Estimates for ideal, clean interfaces

Q: What does ML-r²SCAN+rVV10 give for the Ti3AlC2(0001) (P6_3/mmc)/TiC(100) (Fm-3m) interface?
A: The work of separation is 4.03 J/m².

Q: What does ML-r²SCAN+rVV10 give for P63/mmc Ru(10-11) on Pmn21 Cu3AsS4(010) (remark: this method failed a lab check: work of separation)?
A: The work of separation is 3.02 J/m².

Q: What does ML-r²SCAN+rVV10 give for I4mm Pb2ZrTiO6(110) [perovskite (100)] on Fm-3m LiF(100)?
A: The work of separation is 1.19 J/m².

Task: estimate the ML-r²SCAN+rVV10 result for the ZrN(100) (Fm-3m)/BiVO4(010) (Pbcn) interface (remark: this method failed a lab check: work of separation).
Answer: work of separation 1.86 J/m²

Q: What does ML-r²SCAN+rVV10 give for the TaB(010) (Cmcm)/CaF2(111) (Fm-3m) interface (remark: this method failed a lab check: work of separation)?
A: The work of separation is 1.1 J/m².

Q: What does ML-r²SCAN+rVV10 give for P42/mnm IrO2(100) on Fm-3m Rh(110)?
A: The work of separation is 3.04 J/m².

Q: What does ML-r²SCAN+rVV10 give for the ZrMo2(100) (Fd-3m)/InAs(100) (F-43m) interface (remark: this method failed a lab check: work of separation)?
A: The work of separation is 3.13 J/m².

Task: estimate the ML-r²SCAN+rVV10 result for the TiSe(10-10) (P6_3/mmc)/Pr2O2Te(101) (I4/mmm) interface (remark: this method failed a lab check: work of separation).
Answer: work of separation 0.46 J/m²

Q: What does ML-r²SCAN+rVV10 give for the YSi2(10-10) (P6/mmm)/WC(11-20) (P-6m2) interface?
A: The work of separation is 3.37 J/m².

Task: estimate the ML-r²SCAN+rVV10 result for the Bi(0001) (R-3m)/HfB2(0001) (P6/mmm) interface.
Answer: work of separation 2.09 J/m²

Q: What does ML-r²SCAN+rVV10 give for the LaZn(110) (Pm-3m)/ScAs(100) (Fm-3m) interface?
A: The work of separation is 1.49 J/m².

Q: What does ML-r²SCAN+rVV10 give for Mg(0001) on top of CoO-terminated PtCoO2(01−11) (remark: this method has passed no lab check, and failed one on pairs that react)?
A: The work of separation is 2.48 J/m².

Task: estimate the ML-r²SCAN+rVV10 result for Li(110) on NiSi2(111) (fluorite structure) (remark: this method has passed no lab check, and failed one on pairs that react).
Answer: work of separation 2.22 J/m²

Q: What does ML-r²SCAN+rVV10 give for the CdSe(110) (F-43m)/ScNiSb(110) (F-43m) interface?
A: The work of separation is 1.66 J/m².

Q: What does ML-r²SCAN+rVV10 give for the ZrAl3(001) (I4/mmm)/InN(10-10) (P6_3mc) interface (remark: this method failed a lab check: work of separation)?
A: The work of separation is 2.54 J/m².

Q: What does ML-r²SCAN+rVV10 give for the TiSi2(010) (Cmcm)/CoPt(001) (P4/mmm) interface?
A: The work of separation is 4.98 J/m².

Q: What does ML-r²SCAN+rVV10 give for Pb(111) on top of Re-terminated ReB2(0001) (remark: this method has passed no lab check, and failed one on pairs that react)?
A: The work of separation is 2.55 J/m².

Q: What does ML-r²SCAN+rVV10 give for Pm-3m YPt3(100) on P4/mbm V3B2(110)?
A: The work of separation is 5.56 J/m².

Q: What does ML-r²SCAN+rVV10 give for the Ni(110) (Fm-3m)/ZrO2(100) (P4_2/nmc) interface (remark: this method failed a lab check: work of separation)?
A: The work of separation is 1.66 J/m².

Q: What does ML-r²SCAN+rVV10 give for Imma BaAg2(011) on P63/mmc Ru2B3(10-10)?
A: The work of separation is 1.91 J/m².

Task: estimate the ML-r²SCAN+rVV10 result for the Na2HgO2(001) (I4/mmm)/La2O3(0001) (P-3m1) interface.
Answer: work of separation 0.62 J/m²

Q: What does ML-r²SCAN+rVV10 give for P63/mmc InGaO3(10-12) on I4/mmm Ba2HfS4(001)?
A: The work of separation is 0.72 J/m².

Q: What does ML-r²SCAN+rVV10 give for Fm-3m YSb(100) on Fm-3m Ac(110)?
A: The work of separation is 1.07 J/m².

Q: What does ML-r²SCAN+rVV10 give for the Ra(100) (Im-3m)/YSi2(001) (I4_1/amd) interface?
A: The work of separation is 1.42 J/m².